ML-r2SCAN predicts that the (001) surface of V12NiAl3 (Pmmm) has a meta-GGA (r2SCAN) adsorption energy for *N of -3.15 eV. an ML model of the study of adsorption in HSE06+D4 (starting from r2SCAN's structures) predicts that the (0001) surface of Zr5Sn3Te (P63/mcm) has an adsorption energy ΔE_S calculated with HSE06+D4 of -3.48 eV. ML-RPBE predicts that the (210) facet of DyMn₂In₇Si₇Mo₇ (Pnma) has an adsorption energy of CO calculated with the RPBE functional of -1.58 eV. an ML model of the study of adsorption in HSE06+D4 (starting from r2SCAN's structures) gives the (010) facet of AlZn₂SbSe₂ (C222) an adsorption energy ΔE_N calculated with HSE06+D4 of 1.61 eV. ML-RPBE gives the (0001) surface of U5Ge2C3 (R-3m) an adsorption energy of CH₃ calculated with the RPBE functional of 0.11 eV. an ML model of the study of adsorption in HSE06+D4 (starting from r2SCAN's structures) gives the (100) surface of Pt5Si2 (C2/c) a HSE06-D4 adsorption energy of OH of -0.43 eV. ML-RPBE gives the (10-17) facet of Al₄Ir₂Mn (R-3m) a RPBE adsorption energy of O of -0.70 eV. ML-RPBE predicts that the (1-13) facet of Au₃PbMo₃InTb₄ (P1) has a RPBE adsorption energy of H of -0.67 eV. ML-RPBE gives the (001) facet of Pd₂Rh₅ (I4/mmm) a RPBE adsorption energy of O of 1.28 eV. ML-r2SCAN gives the (10-14) facet of AlBTe₃ (R-3c) a meta-GGA (r2SCAN) adsorption energy for *F of -0.67 eV. ML-RPBE predicts that the (001) facet of Al₃Ir₂Co (P4/mmm) has a RPBE adsorption energy of H of -0.57 eV. ML-RPBE gives the (001) surface of Mn11Ge8 (Pnma) a RPBE adsorption energy of S of -1.72 eV. an ML model of the study of adsorption in HSE06 (starting from r2SCAN's structures) gives the (30-31) facet of VTi₂Si₆ (P6₂22) an E_ads(O) from HSE06 of -1.57 eV. ML-RPBE predicts that the (001) facet of Pt₃OsSi₂ (Fmmm) has a RPBE adsorption energy of N of 0.34 eV. an ML model of the study of adsorption in HSE06 (starting from r2SCAN+rVV10's structures) predicts that the (010) facet of Mg₂AsN₃ (Cmc2₁) has an E_ads(S) from HSE06 of -0.34 eV. ML-RPBE predicts that the (001) facet of Ta₁₂Au₉GaN₁₀ (Pm) has a RPBE adsorption energy of H of -0.01 eV. ML-RPBE gives the (001) facet of Nb₂Zr₃B₅ (I4/m) an adsorption energy of CO calculated with the RPBE functional of -3.26 eV. an ML model of the study of adsorption in HSE06+D4 (starting from r2SCAN's structures) predicts that the (0001) surface of Y3Pd2Ga (P-3m1) has a HSE06-D4 adsorption energy of CO of -1.97 eV. ML-RPBE predicts that the (113) surface of Pd3Cu21Al2Au10 (C2/m) has a RPBE adsorption energy of O of 0.25 eV. an ML model of the study of adsorption in HSE06 (starting from r2SCAN's structures) gives the (110) surface of HfCr2Pt9 (P4/mmm) an E_ads(H) from HSE06 of -0.79 eV. an ML model of the study of adsorption in HSE06 (starting from r2SCAN's structures) gives the (11-2) facet of Zr₅Ca₂O₁₂ (P-1) an E_ads(F) from HSE06 of 1.33 eV. ML-RPBE gives the (110) surface of UIr3 (Fm-3m) an adsorption energy of CO calculated with the RPBE functional of -1.78 eV. an ML model of the study of adsorption in HSE06+D4 (starting from r2SCAN's structures) predicts that the (11-1) facet of LuNb₂AsAu₂ (P1) has an adsorption energy ΔE_F calculated with HSE06+D4 of -2.47 eV. ML-RPBE gives the (100) facet of Sn₂Pd₃Ge (P2₁/c) an adsorption energy of CH₃ calculated with the RPBE functional of 0.87 eV. ML-r2SCAN predicts that the (411) facet of Zn₄Fe₂Lu (I4/mmm) has a r2SCAN-calculated adsorption energy E_ads for CH₃ of 0.19 eV. ML-r2SCAN predicts that the (111) facet of Rh₇Ni₃V₆Ti₈ (Pm-3) has a meta-GGA (r2SCAN) adsorption energy for *Cl of -2.78 eV. an ML model of the study of adsorption in HSE06+D4 (starting from r2SCAN's structures) gives the (0001) surface of HfTiZn2Cu2 (R-3m) an adsorption energy ΔE_F calculated with HSE06+D4 of -2.14 eV. an ML model of the study of adsorption in HSE06 (starting from r2SCAN's structures) gives the (102) facet of Ta₃Sc₂Ge₄ (Pnma) an E_ads(S) from HSE06 of -3.06 eV. ML-RPBE predicts that the (201) facet of Mn₃CaP₂ (C2/m) has a RPBE adsorption energy of H of -0.38 eV. ML-RPBE gives the (131) facet of Au₃Pd₂Ca₈ (Cmmm) a RPBE adsorption energy of Cl of -2.72 eV. ML-r2SCAN gives the (110) facet of Pd₃Sc₂Sr (P4/mmm) a meta-GGA (r2SCAN) adsorption energy for *O of -2.40 eV. ML-RPBE predicts that the (221) surface of Fe5Al3 (Cmmm) has a RPBE adsorption energy of C of 1.89 eV.